| Formula | Theory | Remark | Result |
|---|---|---|---|
| LaAl0.5Y0.5O3/SrZrO3 on SrZr0.75Sn0.25O3(001) | an ML model of a dielectric-dependent hybrid+SOC | this method failed a lab check | conduction band lineup (SrZrO3 measured from LaAl0.5Y0.5O3) -1.20 eV |
| β-AlGaO3–β-AlIn0.5Ga0.5O3 heterointerface on β-AlLuO3(001) | an ML model of a dielectric-dependent hybrid+SOC | this method failed a lab check | conduction band lineup (β-AlIn0.5Ga0.5O3 measured from β-AlGaO3) -0.93 eV |
| β-(Al0.375Ga0.625)2O3–β-Al0.75In0.25GaO3 heterointerface on β-Al0.5Ga1.5O3(001) | an ML model of a dielectric-dependent hybrid+SOC | this method failed a lab check | conduction band lineup (β-Al0.75In0.25GaO3 measured from β-Al0.75Ga1.25O3) -0.24 eV |
| β-AlGaO3–β-(Al0.75In0.25)2O3 heterointerface on β-Al0.25Ga1.75O3(−201) | an ML model of a dielectric-dependent hybrid+SOC | this method failed a lab check | conduction band lineup (β-Al1.5In0.5O3 measured from β-AlGaO3) 0.11 eV |
| Ca0.5Pb0.5Hf0.5Ti0.5O3–SrHfO3 heterointerface on Ba0.5Pb0.5ZrO3(001) | an ML model of a dielectric-dependent hybrid+SOC | this method failed a lab check | conduction band lineup (SrHfO3 measured from Ca0.5Pb0.5Hf0.5Ti0.5O3) 1.76 eV |
| LaGa0.75Sc0.25O3/La0.5Y0.5Al0.75Lu0.25O3 on PrScO3(001) | an ML model of a dielectric-dependent hybrid+SOC | this method failed a lab check | conduction band lineup (La0.5Y0.5Al0.75Lu0.25O3 measured from LaGa0.75Sc0.25O3) 0.54 eV |
| β-(Al0.25Ga0.75)2O3–β-Al0.75In0.25GaO3 heterointerface on β-In0.25Ga1.75O3(010) | an ML model of a dielectric-dependent hybrid+SOC | this method failed a lab check | conduction band lineup (β-Al0.75In0.25GaO3 measured from β-Al0.5Ga1.5O3) 0.08 eV |
| LaGaO3/CaSnO3 on GdScO3(001) | an ML model of a dielectric-dependent hybrid+SOC | this method failed a lab check | conduction band lineup (CaSnO3 measured from LaGaO3) -1.44 eV |
| β-Al1.25In0.25Ga0.5O3–β-(Al0.125Ga0.875)2O3 heterointerface on β-Al1.25Ga0.75O3(−201) | an ML model of a dielectric-dependent hybrid+SOC | this method failed a lab check | conduction band lineup (β-Al0.25Ga1.75O3 measured from β-Al1.25In0.25Ga0.5O3) -0.55 eV |
| BiGaO3/NaSbO3 on BaZrO3(001) | an ML model of a dielectric-dependent hybrid+SOC | this method failed a lab check | conduction band lineup (NaSbO3 measured from BiGaO3) -1.51 eV |
| β-Al0.75In0.5Ga0.75O3–β-(Al0.625Ga0.375)2O3 heterointerface on β-Al0.25Ga1.75O3(010) | an ML model of a dielectric-dependent hybrid+SOC | this method failed a lab check | conduction band lineup (β-Al1.25Ga0.75O3 measured from β-Al0.75In0.5Ga0.75O3) 1.40 eV |
| LaGaO3–PbTiO3 heterointerface on BiSc0.75Lu0.25O3(001) | an ML model of a dielectric-dependent hybrid+SOC | this method failed a lab check | conduction band lineup (PbTiO3 measured from LaGaO3) -1.95 eV |
| La0.5Bi0.5Ga0.25Sc0.75O3–Sr0.5Pb0.5Hf0.25Ti0.75O3 heterointerface on Sr0.5Pb0.5HfO3(001) | an ML model of a dielectric-dependent hybrid+SOC | this method failed a lab check | conduction band lineup (Sr0.5Pb0.5Hf0.25Ti0.75O3 measured from La0.5Bi0.5Ga0.25Sc0.75O3) -0.93 eV |
| β-AlGaO3/β-Al0.75In0.5Ga0.75O3 on β-Al0.5Ga1.5O3(010) | an ML model of a dielectric-dependent hybrid+SOC | this method failed a lab check | conduction band lineup (β-Al0.75In0.5Ga0.75O3 measured from β-AlGaO3) -1.24 eV |
| β-Ga2O3–β-Al0.75In0.5Ga0.75O3 heterointerface on β-Al0.5In0.5GaO3(−201) | an ML model of a dielectric-dependent hybrid+SOC | this method failed a lab check | conduction band lineup (β-Al0.75In0.5Ga0.75O3 measured from β-Ga2O3) 0.38 eV |
| YLuO3/PbHfO3 on Ba0.5Sr0.5Zr0.75Sn0.25O3(001) | an ML model of a dielectric-dependent hybrid+SOC | this method failed a lab check | conduction band lineup (PbHfO3 measured from YLuO3) -2.60 eV |
| YScO3–Ca0.5Pb0.5SnO3 heterointerface on SrTiO3(001) | an ML model of a dielectric-dependent hybrid+SOC | this method failed a lab check | conduction band lineup (Ca0.5Pb0.5SnO3 measured from YScO3) -2.61 eV |
| PbSnO3–K0.5Ag0.5Ta0.5Nb0.5O3 heterointerface on KNbO3(001) | an ML model of a dielectric-dependent hybrid+SOC | this method failed a lab check | conduction band lineup (K0.5Ag0.5Ta0.5Nb0.5O3 measured from PbSnO3) -0.31 eV |
| β-Al1.5In0.5O3/β-AlGaO3 on β-Al0.25Ga1.75O3(−201) | an ML model of a dielectric-dependent hybrid+SOC | this method failed a lab check | conduction band lineup (β-AlGaO3 measured from β-Al1.5In0.5O3) -0.12 eV |
| β-(Al0.625Ga0.375)2O3–β-Al0.75In0.5Ga0.75O3 heterointerface on β-In1.5P0.5O3(001) | an ML model of a dielectric-dependent hybrid+SOC | this method failed a lab check | conduction band lineup (β-Al0.75In0.5Ga0.75O3 measured from β-Al1.25Ga0.75O3) -0.78 eV |
| β-(Al0.375Ga0.625)2O3–β-(In0.125Ga0.875)2O3 heterointerface on β-Al1.5In0.5O3(010) | an ML model of a dielectric-dependent hybrid+SOC | this method failed a lab check | conduction band lineup (β-In0.25Ga1.75O3 measured from β-Al0.75Ga1.25O3) -1.02 eV |
| NaSbO3–AgSbO3 heterointerface on NdScO3(001) | an ML model of a dielectric-dependent hybrid+SOC | this method failed a lab check | conduction band lineup (AgSbO3 measured from NaSbO3) -0.65 eV |
| BiAlO3/SrHf0.5Ti0.5O3 on KTa0.25Nb0.75O3(001) | an ML model of a dielectric-dependent hybrid+SOC | this method failed a lab check | conduction band lineup (SrHf0.5Ti0.5O3 measured from BiAlO3) 1.27 eV |
| KNbO3–K0.5Ag0.5NbO3 heterointerface on SrHfO3(001) | an ML model of a dielectric-dependent hybrid+SOC | this method failed a lab check | conduction band lineup (K0.5Ag0.5NbO3 measured from KNbO3) 0.03 eV |
| BiGaO3/LaGa0.75Sc0.25O3 on SrTiO3(001) | an ML model of a dielectric-dependent hybrid+SOC | this method failed a lab check | conduction band lineup (LaGa0.75Sc0.25O3 measured from BiGaO3) 2.28 eV |
| NaTaO3–Sr0.5Pb0.5SnO3 heterointerface on SrHf0.25Ti0.75O3(001) | an ML model of a dielectric-dependent hybrid+SOC | this method failed a lab check | conduction band lineup (Sr0.5Pb0.5SnO3 measured from NaTaO3) -0.07 eV |
| β-In0.25Ga1.75O3/β-AlGaO3 on β-AlIn0.25Ga0.75O3(−201) | an ML model of a dielectric-dependent hybrid+SOC | this method failed a lab check | conduction band lineup (β-AlGaO3 measured from β-In0.25Ga1.75O3) 0.89 eV |
| SrHfO3–LaAl0.5Sc0.5O3 heterointerface on BiSc0.25Lu0.75O3(001) | an ML model of a dielectric-dependent hybrid+SOC | this method failed a lab check | conduction band lineup (LaAl0.5Sc0.5O3 measured from SrHfO3) 0.16 eV |
| Ba0.5Sr0.5Zr0.25Ge0.75O3–BiInO3 heterointerface on SrHfO3(001) | an ML model of a dielectric-dependent hybrid+SOC | this method failed a lab check | conduction band lineup (BiInO3 measured from Ba0.5Sr0.5Zr0.25Ge0.75O3) 0.56 eV |
| β-Ga2O3–β-AlIn0.25Ga0.75O3 heterointerface on β-Al0.75Ga1.25O3(−201) | an ML model of a dielectric-dependent hybrid+SOC | this method failed a lab check | conduction band lineup (β-AlIn0.25Ga0.75O3 measured from β-Ga2O3) 0.61 eV |
| KTaO3–SrHf0.5Sn0.5O3 heterointerface on PbHf0.75Sn0.25O3(001) | an ML model of a dielectric-dependent hybrid+SOC | this method failed a lab check | conduction band lineup (SrHf0.5Sn0.5O3 measured from KTaO3) 2.51 eV |
| β-Al1.25In0.25Ga0.5O3/β-Al1.25Ga0.75O3 on β-Al2O3(001) | an ML model of a dielectric-dependent hybrid+SOC | this method failed a lab check | conduction band lineup (β-Al1.25Ga0.75O3 measured from β-Al1.25In0.25Ga0.5O3) 0.59 eV |